Rough figures, taken from calculations and perturbed at random

We ran approximate HSE06 on Sc on Hf's site next to Sr on Hf's site in polar orthorhombic HfO2 and found that its ε(-1/-3) − E_V is 1.46 eV.